A machine-learned model estimated all of the following values to approximate the stated functional; they are not calculations or measurements. Some random noise has been added.

Note that the ML-estimated r2SCAN+rVV10 relaxed work of separation (cost per unit area of detaching the film, with the impurity on the more favourable face) for the Sn(100)/W-terminated WC(0001) junction incorporating H impurities at 3.4e14 cm⁻² (remark: this method has passed no lab check, and failed one on pairs that react) is 2.48 J/m^2.
The binding energy (positive if they attract) (between neutral defects) for Mg on Si's site next to interstitial Na in zinc-blende SiGe (F-43m, an ordered alloy), according to ML-estimated HSE, is 1.8 eV.
The predicted neutral complex binding energy for monolayer MoSe2 with Zr at a site normally held by Mo sitting right next to substitutional As on the Se site, using ML-estimated HSE, is 1.0 eV.
The ML-estimated HSE binding energy Eb (neutral pair from neutral constituents, positive if bound) for Bi on F's site next to Li on Ca's site in CaF2 (Fm-3m) is about 4.5 eV.
Estimated binding energy Eb for neutral pair from neutral constituents (positive means attraction) for interstitial N next to interstitial Na in monoclinic HfO2 (P21/c) (ML-estimated HSE): 4.3 eV.
The ML-estimated r²SCAN segregation energy (dopant energy at the best interface site minus that inside the semiconductor) for the Sc_i defect at the boundary between Si(110) and a film of Ti (hcp) (remark: an idealized interface) is -3.1 eV.
Checked the ML-estimated r2SCAN+rVV10 work of separation (relaxed, with the impurity staying on whichever surface gives the lower energy) for Ru(0001)/YVO4(100) with 2.2 atoms/nm² of Ti between film and substrate (remark: this method failed a lab check: a work of adhesion's change between two substrates) and got about 1.55 J/m^2.
Q: What is the ML-estimated HSE interstitial trapping energy for the Fe interstitial held at the Be2V cluster in diamond cubic Si (Fd-3m) (remark: all defects neutral)? A: about 2.7 eV.
Modelling RuAl(110) bonded to YF3(001) with a sheet density of 9.2e14 Ti atoms per cm² in between (remark: this method failed a lab check: a work of adhesion's change between two substrates) with ML-estimated r2SCAN+rVV10, one finds that the work of adhesion (energy per area to part the interface into relaxed surfaces, leaving the impurity where the energy is lower) is 1.4 J/m^2.
ML-estimated r²SCAN predicts the interface segregation energy for the Zn_Ge substitutional defect at the Ge(100) face beneath a layer of a-SiO2 (remark: an idealized interface; a learned potential made the glass) to be -0.64 eV.
Within the ML-estimated HSE approximation, the binding energy (positive if they attract) (between neutral defects) for a P–Ni defect pair ($\mathrm{P_{Ge}}$–$\mathrm{Ni_{i}}$) in diamond-cubic Ge takes the value 0.7 eV.
Applied to the Y_Ge-Na_Ge complex in zincblende SiGe (alloy with ordered site occupancy), ML-estimated HSE gives the binding energy of the complex for neutral defects (isolated defects minus complex) as 3.3 eV.
The association energy for neutral defects (energy released on pairing) that ML-estimated HSE assigns to N on Si's site next to interstitial Ag in zinc-blende SiGe (F-43m, an ordered alloy) is 1.0 eV.
Note on an interstitial Zn atom attached to the vacancy-dopant cluster BV in diamond-cubic Ge (Fd-3m): interstitial trapping energy (energy before capture minus energy after, neutral charge states throughout) with ML-estimated HSE is 4.7 eV.
In ML-estimated r²SCAN, the dopant segregation energy (best interface site relative to the semiconductor interior, negative if the interface is preferred) associated with a substitutional C atom at an interface site in the a-Ga2O3/Si(100) stack (remark: an idealized interface; a learned potential made the glass) is -2.1 eV.
The interfacial work of separation (both surfaces relaxed, impurity retained by the one that binds it more strongly) that ML-estimated r2SCAN+rVV10 assigns to the Co(0001)/WO3(001) interface after the addition of O at an areal density of 4.6 nm^-2 (remark: this method failed a lab check: a work of adhesion's change between two substrates) is about 0.7 J/m^2.
For As on O's site next to Cr on Si's site in Si2N2O (Cmc21), ML-estimated HSE gives the binding energy (positive if they attract) (between neutral defects) as 2.15 eV.
In the case of the As_Ge substitutional defect located at the Ge(100)/Au boundary (remark: an idealized interface), the segregation energy (minimum dopant energy over interface sites minus its energy within the semiconductor) from ML-estimated r²SCAN is about -0.8 eV.
